* melt-quenched amorphous K–Sr–O–N (48.7 at.% K, 17.1 at.% Sr, 19.5 at.% O and 14.7 at.% N): ML-r2SCAN+rVV10 (remark: a learned potential made the glass) Young's modulus 22.0 GPa
* orthorhombic TiIr2 (#71): ML-r2SCAN, quasi-harmonic to first order r²SCAN orientation-averaged coefficient of linear thermal expansion at 300 K 7.4 10⁻⁶/K
* tetragonal YbRh2Sb2 (#139), (103)-oriented surface: ML-r²SCAN workfunction 4.20 eV
* melt-quenched amorphous SiN1.128 (2.632 g/cc): ML-r2SCAN+rVV10 (remark: a learned potential made the glass) energy of formation from the elements -0.90 eV atom⁻¹
* orthorhombic LuThNpZn2O8 (#74): ML-r²SCAN estimated E_gap 0.97 eV
* orthorhombic RbGaO2 (#61): ML-r²SCAN conduction-band effective mass 0.37 mₑ
* Fm-3m Pd(110) on P63/m Nb3Se4(10-10): ML-r2SCAN+rVV10 (remark: this method failed a lab check) work of separation W_sep 2.30 J/m²
* monoclinic MgBiO2F (#11), (001)-oriented surface, from the bulk band edges: ML-HSE06 VBM depth below vacuum 6.10 eV
* cubic ScAu2Mg (#225), (211)-oriented surface: ML-r²SCAN surface energy per unit area 1.28 J/m²
* amorphous SiO2/HfO2 with an oxide layer of 75% B and 25% Lu: ML-r²SCAN (remark: a learned potential made the glass; this method failed a lab check; the HfO2 is largely crystalline) change in threshold voltage -0.185 V
* amorphous Si22S78: ML-r²SCAN (remark: a learned potential made the glass) static relative permittivity ε_r 4.52
* CaMnFeNbN4 (P-421m), (101) surface: ML-r²SCAN workfunction 3.31 eV
* melt-quenched amorphous Si–Al–La–O–N (19.5 at.% Si, 10.7 at.% Al, 6.6 at.% La, 59.4 at.% O and 3.8 at.% N): ML-r²SCAN (remark: a learned potential made the glass) estimated bandgap energy with band tails included 3.82 eV
* tin selenide monolayer in contact with Ti3C2Cl2: ML-r2SCAN+rVV10 with HSE06 band edges (remark: this method failed a lab check) φ_Bn 1.31 eV
* orthorhombic V5B6 (#65): ML-r²SCAN shear modulus 249 GPa
* two-layer Ti5P2Te4: ML-r2SCAN+rVV10 (remark: this method failed a lab check) ideal work of separation 0.379 J/m²